Output of a DFT surrogate for real and hypothetical materials (not first-principles results).

Crystal  Space group  Method  Estimated absorption edge offset above E<sub>g</sub> [eV]
Al1 Cl3  C2/m  ML-r²SCAN shifted to the HSE06 gap  0.328
Na4 Se8 Sn3  C2/c  ML-r²SCAN shifted to the HSE06 gap  0.119
Ca1 Ge3 O13 Y4  P6<sub>3</sub>  ML-r²SCAN shifted to the HSE06 gap  0.191
K2USeO7  P21/c  ML-r²SCAN shifted to the HSE06 gap  0.112
BePtO3  Pnma  ML-r²SCAN shifted to the HSE06 gap  0.206
Pb1 Se4 Sn3  Pm  ML-r²SCAN+rVV10 shifted to the HSE06 gap  0.437
Li2 Ni2 O12 S3  C222<sub>1</sub>  ML-r²SCAN shifted to the HSE06 gap  0.109
H1 O1 Rb2 Te1 Tl1  C2  ML-r²SCAN+rVV10 shifted to the HSE06 gap  0.147
Al1 Cu1 I4  I-4  ML-r²SCAN+rVV10 shifted to the HSE06 gap  0.106
Be1 F2  Ibam  ML-r²SCAN shifted to the HSE06 gap+SOC  0.498
O24 P4 Rb3 Ta3 V2  R-3m  ML-r²SCAN shifted to the HSE06 gap  0.135
C3 Cs1 N3 Ni1 S3  P2<sub>1</sub>/c  ML-r²SCAN shifted to the HSE06 gap  0.099